{"compound": "CrMoAs3", "space_group": "C2/m", "method": "ML-DFT-r2SCAN", "ωp [eV]": 1.8}